Machine-learning estimates, not calculations

Within ML-estimated r2SCAN+rVV10, a LaGa2 (10-11)/cubic ZrO2 (110) junction (remark: this method failed a lab check: work of separation) is found to have an interfacial work of separation of 1.22 J m⁻².

a KDyS2 (10-14)/cubic GeTe (100) junction was studied in ML-estimated r2SCAN+rVV10, where its interfacial work of separation equals 0.71 J m⁻².

a Ta2AlC (0001)/PtSn2 (111) junction was studied in ML-estimated r2SCAN+rVV10, where its interfacial work of separation equals 2.73 J m⁻².

Within ML-estimated r2SCAN+rVV10, a Zn (0001)/InTe (100) junction is found to have an interfacial work of separation of 0.74 J m⁻².

Within ML-estimated r2SCAN+rVV10, I4/mcm Zr2Ni(211) on P21/m Ir4Si5(001) is found to have an interfacial work of separation of 4.33 J m⁻².

Within ML-estimated r2SCAN+rVV10, a Zr2Ni (211)/HfN (100) junction is found to have an interfacial work of separation of 2.8 J m⁻².

Within ML-estimated r2SCAN+rVV10, an YPt2 (111)/Zr (10-10) junction is found to have an interfacial work of separation of 4.38 J m⁻².

an Ir3Si4 (100)/ZrSi2 (010) junction was studied in ML-estimated r2SCAN+rVV10, where its interfacial work of separation equals 3.83 J m⁻².